# Output of a DFT surrogate for real and hypothetical materials

We ran ML-r2SCAN with HSE06's shift on a-Al₀.₄₃K₀.₃₂Si₀.₂₅Ox (remark: a learned potential made the glass; this method failed a lab check) and found that its estimated E_Tauc is 5.53 eV.